Crystal; Symmetry; Case; Functional; IP [eV]
LuMnO2(BO3); P-1; (010)-oriented surface, from the bulk band edges; ML-DFT-r2SCAN; 7.24
NaBa3BiO6; R-3c; (10-14) surface, from the bulk band edges; ML-DFT-r2SCAN; 4.18